Output of a DFT surrogate for materials that may not exist (not simulated directly)

According to ML-r2SCAN, the (103) Pd₂CaB₂ surface in I4/mmm, no. 139 has a surface energy of 1.06 J/m2.